Crystal, Functional, Remark, Result
Ti3Mo on amorphous Al2O3, ML-r2SCAN meta-GGA, a learned potential made the glass; this method failed a lab check, eWF 3.72 eV
Si₀.₆₇Mg₀.₂₈Ti₀.₀₅O₁.₇₂ glass, ML-HSE06 hybrid DFT, a learned potential made the glass, predicted band gap (tail states included) 4.66 eV